Rough figures, taken from calculations and perturbed at random.

When Sn for Ge in plane 1 (site 3, with 3 Ti, 1 Ge and 2 Si as neighbours) at a contact of amorphous Ti0.62(Si,Ge)0.38 on Si0.5Ge0.5, sample 3 is treated with approximate HSE06 (VASP, unrelaxed), the impurity segregation energy from the bulk is -0.10 eV.
Note that the approximate HSE06 with spin–orbit coupling impurity segregation energy from the bulk for boron incorporated in the film on the silicon site surrounded by 7 titanium and 2 silicon atoms (site 11) in sample 7 of silicon contacted with amorphous Ti₀.₅₀Si₀.₅₀ is -0.8 eV.
For the impurity segregation energy from the bulk of a-Y₀.₃₃Si₀.₆₇/Si (contact sample 4, dopant: As_Si, plane 1, site 1, NN: 4 Si), approximate HSE06 with spin–orbit coupling yields -0.91 eV.
Property: impurity segregation energy from the bulk; system: boron incorporated in the film on the silicon site surrounded by 2 titanium and 4 silicon atoms (site 3) in sample 3 of silicon contacted with amorphous Ti₀.₃₃Si₀.₆₇; approximate r2SCAN (VASP, relaxed) value: about -0.26 eV.
The approximate HSE06 with spin–orbit coupling result for the impurity segregation energy from the bulk of the amorphous Ti₀.₅₀(Si,Ge)0.50 contact to Si₀.₅Ge₀.₅ with Si replaced by As at film site 6 (neighbouring atoms 2 Ti, 2 Ge and 1 Si, wide sample 6) is about -1.1 eV.
